ML-DFT (r2SCAN) gives S1 Te1 [P4₂/mmc, #131] a bulk modulus of 36.9 GPa.
ML-DFT (r2SCAN) predicts that the barium monosilicide–a-Al₂O₃ interface (remark: a learned potential made the glass) has a W_sep (unrelaxed) of 1.77 J/m^2.